Estimates for ideal, clean interfaces

At the ML-r²SCAN+rVV10 level, the Mo5Si3(110)/CuGaTe2(110) interface (remark: this method failed a lab check: work of separation) shows a W_sep of 2.31 J/m².
At the ML-r²SCAN+rVV10 level, the Hf5Al3N(10-11)/bcc W(111) interface shows a W_sep of 4.51 J/m².
At the ML-r²SCAN+rVV10 level, the NiAl(110)/Co2FeAl(111) interface shows a W_sep of 3.38 J/m².
According to ML-r²SCAN+rVV10, I41/amd Sn(110) on Cmcm Fe3Al2Si4(001) has a W_sep of 2.24 J/m².
According to ML-r²SCAN+rVV10, the LuIr2(110)/AlF3(01-12) interface (remark: this method failed a lab check: work of separation) has a W_sep of 1 J/m².
At the ML-r²SCAN+rVV10 level, the ZrRu(100)/TaS2(0001) interface shows a W_sep of 3.43 J/m².
According to ML-r²SCAN+rVV10, P-1 HfZrO4(101) [baddeleyite (-101)] on I4/mmm BaO2(110) has a W_sep of 1.24 J/m².
According to ML-r²SCAN+rVV10, Pbcn AlTaO4(010) on P63/m PrBr3(11-20) has a W_sep of 0.25 J/m².
At the ML-r²SCAN+rVV10 level, the Mo(110)/LiO(10-12) interface (remark: this method failed a lab check: work of separation) shows a W_sep of 6.77 J/m².
According to ML-r²SCAN+rVV10, I-42d CdSnP2(110) on R-3m RbDyS2(10-14) has a W_sep of 0.63 J/m².
At the ML-r²SCAN+rVV10 level, the PdSi(011)/BaNbO3(100) interface shows a W_sep of 1.69 J/m².
According to ML-r²SCAN+rVV10, the Ni3C(11-23)/Zr3AlN(001) interface has a W_sep of 4.01 J/m².